Machine-learning estimates, not calculations

Task: estimate the ML-r²SCAN+rVV10 result for Pnma NiGe(101) on I4/mmm WSi2(101).
Answer: W_sep 3.13 J m⁻²